Rough figures, taken from calculations and perturbed at random

| Crystal | Space group | System | Functional | Remark | Result |
|---|---|---|---|---|---|
| wurtzite GaN | - | As_N-Ca_Ga pair | approximate HSE06 | As_N–Ca_Ga can rearrange into a lower defect | charge-conserving binding energy for As_N(+1) + Ca_Ga(+1) + h⁺ → As_N–Ca_Ga(+3) 1.53 eV |
| diamond cubic Si | Fd-3m | vacant Si site beside P replacing a Si atom | approximate HSE06 | - | fixed-charge binding energy for P_Si(+1) + v_Si(0) → P_Si–v_Si(+1) 0.39 eV |
| monoclinic ZrO2 | - | complex of Al substituting for Zr and Cl substituting for O | approximate HSE06 | - | 0/-1 thermodynamic level below the CBM 0.34 eV |
| BeO | - | N on interstitial sites [-3], wurtzite | approximate r2SCAN | - | hopping barrier for long-range diffusion (in all three dimensions) 2.89 eV |
| polar orthorhombic HfO2 | - | N_O + V_O complex in the -1 charge state | approximate HSE06 | The program warned of excitonic_instability at the lowest form or on the highest hop, so an electronic state may not be the lowest; At the highest saddle the closed shell isn't the lowest electronic state; If the spin changes on the way, to 2 unpaired electrons, the barrier in HSE06 could be as low as 3.03 eV | migration barrier (along [0 0 1]) 3.06 eV |
| wurtzite AlN | P63mc | 1NN complex of a single B atom replacing Al with a vacancy on the Al sublattice | approximate HSE06 | B_Al–v_Al can rearrange into a lower defect | energy of the -1/-2 transition above the valence band top 2.21 eV |
| BN | F-43m | Be on the B site next to a H atom at an interstitial site | approximate HSE06 | - | complex binding energy for total charge 0 1.66 eV |
| diamond (C) | - | nearest-neighbor pair of P replacing a C atom and Mg substituting for C | approximate HSE06 | - | energy gain upon Mg_C(0) + P_C(+1) → Mg_C–P_C(+1) 1.15 eV |
| rutile SnO2 | P42/mnm | N on O's site next to interstitial H | approximate HSE06 | N_O–H_i(+5) may not be converged; the host may rearrange around N_O–H_i(+5) | energy of the +5/+2 transition above the valence band top 0.57 eV |
| θ-Al2O3 | C2/m | V_O-H_i complex | approximate HSE06 | - | binding energy (positive if they attract) (v_O(0) + H_i(-1) → v_O–H_i(-1)) 0.52 eV |
| bulk 2H-WSe2 | - | interstitial H adjacent to Re occupying one W site | approximate HSE06 | the donor level of Re_W is probably too deep | binding energy for all-neutral constituents 1.17 eV |
| 4H-SiC | P63mc | nearest-neighbor pair of a H_i interstitial and magnesium on the silicon site | approximate HSE06 | - | transition level above valence band (+1/0) 0.08 eV |
| orthorhombic Si2N2O | - | interstitially diffusing P [-1] | approximate r2SCAN | - | migration barrier (along [0 0 1]) 0.99 eV |
| rhombohedral LaAlO3 | - | missing O atom beside the Al vacancy | approximate HSE06 | the host may rearrange around v_Al–v_O(+1) | transition level above valence band (+1/-1) 1.27 eV |
| bixbyite Sc2O3 | - | empty O lattice site and the V_O defect on neighbouring sites | approximate HSE06 | at or just beyond a band edge in HSE06 | position of the -1/-2 level above the VBM 5.63 eV |
| InGaAs2 | P-4m2 | P on the As site paired with a As vacancy in the +1 charge state, ordered zinc-blende | approximate HSE06 | - | kinetic barrier to long-range diffusion (within the (0 0 1) plane) 2.6 eV |
| C-type Y2O3 | - | Ca_Y-F_O pair | approximate HSE06 | - | binding energy for E_F pinned at mid-gap 0.62 eV |
| anatase TiO2 | - | Ag on interstitial sites [+2], unpaired electrons: 1 | approximate r2SCAN | - | migration barrier (in all three dimensions) 0.97 eV |
| Hf0.5Zr0.5O2 in hafnia's polar orthorhombic form, with Hf and Zr in alternate (001) planes | - | substitutional W on the Hf sublattice next to interstitial H | approximate HSE06 | - | +2/+1 transition level relative to the CBM (downward) 2.75 eV |
| crystalline InGaZnO4, with Ga and Zn ordered in rows | - | nearest-neighbor pair of a F_i interstitial and magnesium on the zinc site | approximate HSE06 | Mg_Zn–F_i can rearrange into a lower defect; F_i can rearrange into a lower defect | energy lowering upon pairing, Mg_Zn(0) + F_i(-1) → Mg_Zn–F_i(-1) 0.19 eV |
| germanium | - | Be_int in charge state +2 | approximate r2SCAN | - | long-range migration barrier (in all three dimensions) 0.34 eV |
| bulk 2H-WS2 | - | nearest-neighbor pair of a vacancy on the S site and substitutional Cl on the S sublattice | approximate HSE06 | - | energy lowering upon pairing, Cl_S(+1) + v_S(-1) → Cl_S–v_S(0) 0.87 eV |
| HfSiO4 | I41/amd | interstitial Pt atom in charge state 0, zircon-type | approximate r2SCAN | - | kinetic barrier to long-range diffusion (along [0 0 1]) 1.04 eV |
| monoclinic Ga2O3 | - | Li_Ga-Zr_Ga complex | approximate HSE06 | - | ε(+2/+1) above the valence band maximum 0.58 eV |